Estimates, from a fitted model

The ML-estimated melting temperature T_m of LaSmO<sub>3</sub> is on the order of 3035 K.
Sr<sub>9</sub>Au<sub>2</sub>O<sub>12</sub>, ML-estimated enthalpy of formation from the elements: -2.50 eV/atom (RT)
So the ML-estimated electron work function of GeCdS<sub>2</sub> is 6.11 eV.
By comparison, the ML-estimated forbidden gap of rhombohedral LiRuO<sub>2</sub> (R-3m, No. 166) is 0.32 electronvolts.